Compound, Symmetry, System, Theory, Remark, Result
TlBaF5, Pnma, -, ML-r²SCAN+rVV10, -, formation energy -3.05 eV atom⁻¹
tetragonal Rb4AgAu, P4/mcc, -, ML-r2SCAN, -, bulk modulus B 9.7 GPa
"Al0.6875Ga0.3125As/Al0.75Ga0.25As0.6875P0.3125, coherently strained to (001)-oriented Hg0.0625Zn0.9375Se", -, -, ML-HSE06 + spin-orbit coupling, this method failed a lab check, valence band discontinuity ΔEv (positive if higher in Al0.6875Ga0.3125As) 0.13 eV
orthorhombic NdAgTi2O6, Pmc2_1, germanium dopant on a titanium site, "an ML model of the study of a defect (r²SCAN, against HSE06's band edges)", further charges may be stable, defect formation enthalpy at mid-gap EF under the growth conditions most favourable to the defect 0.48 eV
"GaSb/In0.75Al0.0625Ga0.1875P, coherently strained to (001)-oriented GaSb", -, -, ML-HSE06 + spin-orbit coupling, this method failed a lab check, valence band discontinuity ΔEv (positive if higher in GaSb) 0.73 eV
Y(0001)/TiO2(110) (rutile type) stack, -, -, ML-r²SCAN+rVV10 with HSE06 band edges, -, electron Schottky barrier 0.31 eV
amorphous Al36Hf36Sb28 oxide, -, -, ML-r²SCAN+rVV10, a learned potential made the glass, energy of formation -2.88 eV atom⁻¹
Er2ReB6, Pbam, (100) surface, ML-RPBE, -, RPBE adsorption energy of N -1.41 eV
cubic Zn, I-43m, dilute Pd impurity, ML-r2SCAN, -, solution enthalpy referenced to the pure solute element -0.89 eV
amorphous Ge42In30Se13Te15, -, -, ML-r²SCAN+rVV10, a learned potential made the glass, modulus of elasticity in tension 45.6 GPa
Li6Mn2O7, P-1, -, ML-r²SCAN+U, -, G 82 GPa
monoclinic InGa3S5, P2_1, -, ML-r²SCAN+rVV10, -, bulk modulus B 29.2 GPa
diamond(001) contacted by HfNi2Si2, -, -, ML-r²SCAN with HSE06 band edges, this method failed a lab check, electron Schottky barrier 4.32 eV
BaNiO3(11-20) (P6_3/mmc) with a Bi2Te3(0001) (R-3m) overlayer, -, -, ML-r²SCAN+rVV10 with HSE06 band edges, -, valence band discontinuity ΔEv (positive if higher in Bi2Te3) 1.88 eV
tetragonal NaLiSe, P4/nmm, "diffusion of interstitial lithium, ion charge: 1, path: the easiest", ML-HSE06 on a learned potential's paths, -, Em 0.33 eV
orthorhombic CaNi4C, Cmcm, -, ML-r2SCAN, -, G 63 GPa